Machine-learning estimates, not calculations

formula	system	theory	migration barrier [eV]
zinc-blende GaSb	silicon–vacancy pair moving on the gallium sublattice, -2 charge state	ML-estimated HSE06 hybrid DFT	1.94
rhombohedral LaAlO3	interstitial gold diffusion, -1 charge state	ML-estimated HSE06 hybrid DFT	1.1